Predictions of a model fitted to DFT for materials that may not exist (not calculations).

[ML-r2SCAN+rVV10] PbI2 monolayer on a V(110) electrode: ideal work of separation (unrelaxed) = 2.62 J m⁻²
[ML-r2SCAN+rVV10] ZrS2 monolayer on a TaN(110) electrode: ideal work of separation (unrelaxed) = 2.23 J m⁻²
[ML-r2SCAN+rVV10] BiOBr monolayer on a TaN(110) electrode: ideal work of separation (unrelaxed) = 1.57 J m⁻²
[ML-r2SCAN+rVV10] MoSSe monolayer (Se side down) on a VN(100) electrode: ideal work of separation (unrelaxed) = 0.57 J m⁻²
[ML-r2SCAN+rVV10] monolayer GeS on Fe(110): ideal work of separation (unrelaxed) = 3.27 J m⁻²
[ML-r2SCAN+rVV10] Sb2Te3 monolayer on a TiN(100) electrode: ideal work of separation (unrelaxed) = 0.70 J m⁻²
[ML-r2SCAN+rVV10] Bi2Te3 monolayer on a Sb(01-12) electrode: ideal work of separation (unrelaxed) = 0.34 J m⁻²
[ML-r2SCAN+rVV10] BiOCl monolayer on a Pb(100) electrode: ideal work of separation (unrelaxed) = 0.25 J m⁻²
[ML-r2SCAN+rVV10] monolayer WSSe (Se side down) on NiAl(110): ideal work of separation (unrelaxed) = 0.45 J m⁻²
[ML-r2SCAN+rVV10] WS2 monolayer on a VS2 electrode: ideal work of separation (unrelaxed) = 0.32 J m⁻²
[ML-r2SCAN+rVV10] α-In2Se3 monolayer (octahedral In down) on a Cu(100) electrode: ideal work of separation (unrelaxed) = 1.58 J m⁻²
[ML-r2SCAN+rVV10] Bi2Te3 monolayer on a Sb(0001) electrode: ideal work of separation (unrelaxed) = 0.29 J m⁻²
[ML-r2SCAN+rVV10] BiOBr monolayer on an Al(110) electrode: ideal work of separation (unrelaxed) = 0.31 J m⁻²
[ML-r2SCAN+rVV10] ZrNCl monolayer on a Pt3Sn(111) electrode: ideal work of separation (unrelaxed) = 0.32 J m⁻²
[ML-r2SCAN+rVV10] BiOCl monolayer on a Pd(100) electrode: ideal work of separation (unrelaxed) = 0.77 J m⁻²
[ML-r2SCAN+rVV10] monolayer antimonene on Ti(10-11): ideal work of separation (unrelaxed) = 3.66 J m⁻²
[ML-r2SCAN+rVV10] BiOI monolayer on an As(0001) electrode: ideal work of separation (unrelaxed) = 0.23 J m⁻²
[ML-r2SCAN+rVV10] PbI2 monolayer on a HfTe2 electrode: ideal work of separation (unrelaxed) = 0.20 J m⁻²
[ML-r2SCAN+rVV10] monolayer ZrNCl on WSi2(110): ideal work of separation (unrelaxed) = 0.38 J m⁻²
[ML-r2SCAN+rVV10] monolayer MoTe2 on NbS2: ideal work of separation (unrelaxed) = 0.37 J m⁻²
[ML-r2SCAN+rVV10] MoS2 monolayer on a NbS2 electrode: ideal work of separation (unrelaxed) = 0.32 J m⁻²
[ML-r2SCAN+rVV10] SnO monolayer on a RuO2(110) electrode: ideal work of separation (unrelaxed) = 1.58 J m⁻²
[ML-r2SCAN+rVV10] GeS monolayer on an Au(111) electrode: ideal work of separation (unrelaxed) = 0.82 J m⁻²
[ML-r2SCAN+rVV10] monolayer BiOCl on Tl(0001): ideal work of separation (unrelaxed) = 0.33 J m⁻²
[ML-r2SCAN+rVV10] ZrNCl monolayer on a Pd(100) electrode: ideal work of separation (unrelaxed) = 0.57 J m⁻²
[ML-r2SCAN+rVV10] MoSSe monolayer (Se side down) on a VSe2 electrode: ideal work of separation (unrelaxed) = 0.32 J m⁻²
[ML-r2SCAN+rVV10] WSe2 monolayer on an Y(0001) electrode: ideal work of separation (unrelaxed) = 1.82 J m⁻²
[ML-r2SCAN+rVV10] monolayer ZrNCl on TaC(100): ideal work of separation (unrelaxed) = 0.70 J m⁻²
[ML-r2SCAN+rVV10] monolayer WSe2 on TiSe2: ideal work of separation (unrelaxed) = 0.29 J m⁻²
[ML-r2SCAN+rVV10] SnS monolayer on an IrO2(110) electrode: ideal work of separation (unrelaxed) = 2.58 J m⁻²
[ML-r2SCAN+rVV10] α-In2Se3 monolayer (tetrahedral In down) on a Ti3C2Cl2 electrode: ideal work of separation (unrelaxed) = 0.22 J m⁻²
[ML-r2SCAN+rVV10] MoTe2 monolayer on a Pt(110) electrode: ideal work of separation (unrelaxed) = 1.77 J m⁻²